Task: estimate the ML-r2SCAN + spin-orbit coupling result for the radium magnesium manganese selenide Ra$_{2}$MgMnSe$_{4}$ (Pmm2).
Answer: VB spin-splitting coefficient α 0.1163 eV Å

Task: estimate the ML-r²SCAN result for Ca$_{2}$Y$_{2}$Si$_{7}$GeRu$_{4}$ (Pmmm).
Answer: interband imaginary permittivity ε″ at 1.5 eV 15.9

Q: What does ML-r²SCAN give for the Hf-Ti-Au compound HfTi$_{2}$Au$_{6}$ (C2/m)?
A: The longitudinal sound velocity is 3.78 km s⁻¹.

Task: estimate the ML-r²SCAN result for the Y-Ru-Ga compound Y$_{3}$Ru$_{3}$Ga$_{8}$ (Immm).
Answer: spin polarisation at the Fermi level -3 %